Estimated by a model fitted to DFT

Calculations on a nearest-neighbor pair of a Na atom at an interstitial site and substitutional Li on the Ga sublattice in β-Ga2O3 with surrogate HSE06 yield an energy gain upon Li_Ga(+1) + Na_i(+1) → Li_Ga–Na_i(+2) of 0.28 eV.
With estimated HSE06, we obtain for the nearest-neighbour pair of As on the Ga sublattice and Mn substituting for Ga in wurtzite GaN a binding energy (positive if they attract) (As_Ga(+2) + Mn_Ga(0) → As_Ga–Mn_Ga(+2)) of 0.27 eV.
With ML-estimated HSE06, we obtain for Ge substituting for Y as a nearest neighbour of the Sb_Y substitutional defect in C-type Y2O3 a binding energy (attraction positive) for Ge_Y(-1) + Sb_Y(-2) → Ge_Y–Sb_Y(-3) of 0.28 eV.
Calculations on a nearest-neighbor pair of a lithium atom at an interstitial site and silver on the hafnium site in monoclinic HfO2 (space group P21/c) with ML-predicted HSE06 yield a fixed-charge binding energy (q = -1) of 1.27 eV.
With ML-predicted HSE06, we obtain for a nearest-neighbor pair of an extra, interstitial beryllium atom and a V_Si vacancy in HfSiO4 (space group I41/amd) a stabilization energy of the pair in v_Si(-4) + Be_i(+2) → v_Si–Be_i(-2) of 5.49 eV.
With ML-HSE06, we obtain for C at a Ga site paired with Ti at a Ga site in zinc-blende GaAs a binding energy when E_F lies at the valence band's top of -0.14 eV.
With estimated HSE06, we obtain for the Ga monovacancy directly beside Co at an interstitial site in zinc-blende GaP a binding energy with pair and constituents neutral of 2.69 eV.
With surrogate HSE06, we obtain for I on O's site next to interstitial H in cuprite Cu2O a neutral binding energy of 0.89 eV.
Calculations on the first-neighbour pair formed by B on the In sublattice and the Ca_In substitutional defect in bixbyite In2O3 with ML-estimated HSE06 yield a binding energy evaluated at the conduction band's bottom of 0.31 eV.
Calculations on the B-on-Si substitution directly beside the Cu_i defect in alpha-quartz SiO2 with ML-HSE06 yield a charge-conserving binding energy for B_Si(0) + Cu_i(+1) → B_Si–Cu_i(+1) of 2.52 eV.
With ML-estimated HSE06, we obtain for substitutional Zn on the Sc site and a single Ni interstitial on neighbouring sites in cubic Sc2O3 (space group Ia-3) a binding energy (positive if they attract) (Fermi level at the conduction band's bottom) of 0.74 eV.
With estimated HSE06, we obtain for the B_C-O_i pair in cubic diamond (C) a binding energy (Fermi level at the valence band's top) of 1.43 eV.